Estimated by a model fitted to DFT

Q: What does ML-estimated r2SCAN give for vacancy-assisted Te on Ge sites (with V_Ge) carrying total charge -1 in Ge (diamond-cubic)?
A: The migration enthalpy is 1.18 eV.